Rough figures, taken from calculations and perturbed at random.

Going by approximate r²SCAN, the energy of vacancy formation for diffusion of Rh-site Co via Rh vacancies in fcc metallic rhodium (Fm3̄m, #225) should be 1.95 eV.
With approximate r²SCAN, the energy of vacancy formation for Mo migration by the vacancy mechanism in Ti (P63/mmc, hcp, on Ti's site, paired with a vacancy of Ti) is about 2.43 eV.
System: vanadium migration by the vacancy mechanism in Mo (Im-3m, bcc, on Mo's site, paired with a vacancy of Mo); functional: approximate r²SCAN; energy of vacancy formation: 3.2 eV.
Next is Si migration by the vacancy mechanism in Ag (Fm-3m, fcc, on Ag's site, paired with a vacancy of Ag), where approximate r²SCAN puts the energy of vacancy formation at about 0.81 eV.
This section concerns diffusion of Al-site Mn via Al vacancies in fcc aluminium (Fm3̄m, #225), whose energy of vacancy formation in approximate r²SCAN is about 0.58 eV.
The energy of vacancy formation for diffusion of Mo-site Si via Mo vacancies in bcc molybdenum (Im3̄m, #229), according to approximate r²SCAN, is 2.78 eV.
The approximate r²SCAN energy of vacancy formation for diffusion of Rh-site Si via Rh vacancies in fcc metallic rhodium (Fm3̄m, #225) is 1.94 eV.
We report the approximate r²SCAN energy of vacancy formation for diffusion of Cu-site Pt via Cu vacancies in fcc copper (Fm3̄m, #225) as 1.23 eV.
The table lists the approximate r²SCAN energy of vacancy formation for diffusion of Ag-site Co via Ag vacancies in fcc elemental silver (Fm3̄m, #225) as 1.3 eV.
The energy of vacancy formation for Pd migration by the vacancy mechanism in Ru (P63/mmc, hcp, on Ru's site, paired with a vacancy of Ru), according to approximate r²SCAN, is 3.10 eV.
Q: What is the approximate r²SCAN energy of vacancy formation for diffusion of Ir-site Si via Ir vacancies in fcc iridium (Fm3̄m, #225)? A: 1.85 eV.
For the energy of vacancy formation for Sn migration by the vacancy mechanism in Nb (Im-3m, bcc, on Nb's site, paired with a vacancy of Nb), the approximate r²SCAN value is about 3.2 eV.
The predicted energy of vacancy formation for Cu migration by the vacancy mechanism in Ru (P63/mmc, hcp, on Ru's site, paired with a vacancy of Ru), using approximate r²SCAN, is 3.23 eV.
If you need the energy of vacancy formation for vanadium migration by the vacancy mechanism in Pt (Fm-3m, fcc, on Pt's site, paired with a vacancy of Pt) (remark: In r2SCAN the guest polarises the host, so that the supercell has 14 Bohr magnetons at the lowest form, and 4 at the saddle), approximate r²SCAN gives 0.91 eV.
According to approximate r²SCAN, the energy of vacancy formation for diffusion of Pt-site Re via Pt vacancies in fcc platinum (Fm3̄m, #225) equals about 0.2 eV.
Next is diffusion of Nb-site Mg via Nb vacancies in bcc niobium metal (Im3̄m, #229), where approximate r²SCAN puts the energy of vacancy formation at about 3.04 eV.
